We used a machine-learned model to estimate what the named method would give for every value below; these are not calculations or measurements. Some random noise has been added.

For reference, the ML-r2SCAN+rVV10 work of separation after relaxation for the Ta(110)/baddeleyite-type HfO2(001) stack with O at an areal density of 2.5 nm^-2 between the layers (remark: this method failed a lab check: a work of adhesion's change between two substrates) is 2.3 J/m2.
According to ML-r2SCAN+rVV10, the relaxed film-substrate work of separation for CoAl(110)/Co-ended FeSi-type CoSi(111) with 1.3e15 Ti atoms per square centimetre between film and substrate (remark: this method has passed no lab check, and failed one on pairs that react) equals about 4.61 J/m².
In this work, the work of separation (relaxed, with the impurity staying on whichever surface gives the lower energy) for Pb(001) deposited over a sheet density of 4.3e14 Mn atoms per cm² on RhSi(110) (FeSi structure) (remark: not checked against measurements) at the ML-r2SCAN level is 1.5 J/m².
The ML-r2SCAN functional places the relaxed work of separation (impurity left on the energetically preferred surface) for Ru(0001) on delafossite-type PdCoO2(01-12) with S at a dose of 1.3e15 cm^-2 where the two meet (remark: not checked against measurements) at 0.3 J/m2.
We report the ML-r2SCAN work of adhesion (energy per area to part the interface into relaxed surfaces, leaving the impurity where the energy is lower) for TiN(001) in contact with TiSi-ended Ti5Si3(0001) (Mn5Si3 structure) across an interface containing 9.8 atoms of Mg per square nanometre (remark: not checked against measurements) as about 1.3 J/m2.
The ML-r2SCAN+rVV10 functional places the work of separation for Ag(001) in contact with tetragonal zirconia-type ZrO2(101) across an interface containing 4.4 atoms of B per square nanometre (remark: this method failed a lab check: a work of adhesion's change between two substrates) at about 1.0 J/m².
Using ML-r2SCAN+rVV10, we find that the relaxed work of separation (cost per unit area of detaching the film, with the impurity on the more favourable face) for Mo(110) bonded to HfO2(001) (tetragonal zirconia structure) with 1.4e15 atoms/cm² of S in between (remark: this method failed a lab check: a work of adhesion's change between two substrates) is about 0.5 J/m2.
